Formula; Functional; Remark; Static dielectric constant
WHfOx glass (W:Hf = 87:13); ML-DFT-r2SCAN; a learned potential made the glass; 11.2
YSiOx glass (Y:Si = 90:10); ML-DFT-r2SCAN; a learned potential made the glass; 17.2